Approximate values: calculated results with some random noise added.

For the CdCl$_{2}$/WSSe vdW heterojunction (remark: this method failed a lab check: barrier for holes), the approximate r2SCAN+rVV10 with HSE06 band edges VBO (WSSe relative to CdCl$_{2}$) is 3.3 eV.
Checked the approximate r2SCAN+rVV10 with HSE06 band edges VBO (SnS$_{2}$ relative to BiBrTe) for the BiBrTe/SnS$_{2}$ vdW heterojunction (remark: this method failed a lab check: barrier for holes) and got -1.15 eV.
The short answer is that the approximate r2SCAN+rVV10 with HSE06 band edges VBO (PbO relative to BiOCl) for the BiOCl/PbO vdW heterojunction (remark: this method failed a lab check: barrier for holes) is 2.73 eV.
The predicted VBO (PtSe$_{2}$ relative to ZrSeS) for the ZrSeS/PtSe$_{2}$ vdW heterojunction (remark: this method failed a lab check: barrier for holes), using approximate r2SCAN+rVV10 with HSE06 band edges, is about 0.46 eV.
We report the approximate r2SCAN+rVV10 with HSE06 band edges VBO (PbFI relative to WTeSe) for the WTeSe/PbFI vdW heterojunction (remark: this method failed a lab check: barrier for holes) as -1.56 eV.
Property: VBO (In$_{2}$Se$_{3}$-oct relative to SnS); system: the SnS/In2Se3-oct vdW heterojunction (remark: unreliable, as it has next to no gap; this method failed a lab check: barrier for holes); approximate r2SCAN+rVV10 with HSE06 band edges value: about -1.12 eV.
[approximate r2SCAN+rVV10 with HSE06 band edges] The VBO (MoSeTe relative to SnO) for the SnO/MoSeTe vdW heterojunction (remark: this method failed a lab check: barrier for holes) is 1.45 eV.
With exchange and correlation described by approximate r2SCAN+rVV10 with HSE06 band edges, the VBO (HfS$_{2}$ relative to MoTeSe) for MoTeSe on HfS2 (remark: this method failed a lab check: barrier for holes) is -1.38 eV.
The table lists the approximate r2SCAN+rVV10 with HSE06 band edges VBO (SnS relative to PbI$_{2}$) for the PbI$_{2}$/SnS vdW heterojunction (remark: this method failed a lab check: barrier for holes) as about 1.74 eV.
The entry for the HfSeS/MoSe$_{2}$ vdW heterojunction (remark: this method failed a lab check: barrier for holes) records the approximate r2SCAN+rVV10 with HSE06 band edges VBO (MoSe$_{2}$ relative to HfSeS) as 0.88 eV.
